Calculated results with some random noise added

crystal & case & functional & E_B (neutral) [eV] \\
\hline
wurtzite GaN & first-neighbour pair formed by the Li interstitial and the C-on-N substitution & approximate HSE06 & 3.24 \\